Output of a DFT surrogate for known or invented materials (not simulated directly).

ML-r²SCAN predicts that Sr4Ga6WO16 (I-43m) has a G-modulus of 27.6 GPa. ML-r²SCAN gives CaBe4Al (F-43m) an intrinsic resistivity at 300 K of 14.3 uOhm cm. ML-revTPSS predicts that Rh3Ni2La (P6/mmm) has an enthalpy of formation of -0.33 eV per atom. ML-r²SCAN predicts that Au5AgCa4 (P4/mmm) has an enthalpy of formation of -0.70 eV per atom. ML-r²SCAN with HSE06 band edges gives F on O's site in Bi2(SeO3)3 (P21/c) (in the growth that favours it most) (remark: further charges may be stable) a defect formation energy E^f for a mid-gap Fermi level of 0.78 eV. ML-r²SCAN predicts that Hf6BSb2 (P-62m) has a bulk elastic modulus of 137 GPa. ML-r²SCAN+rVV10 predicts that C10H10ScN11 (Cmc2_1) has an estimated electronic band gap of 3.73 eV. ML-r²SCAN, quasi-harmonic to first order gives SrBa2Ge6 (Immm) a r²SCAN orientation-averaged coefficient of linear thermal expansion at 300 K of 19.5 ×10⁻⁶ K⁻¹.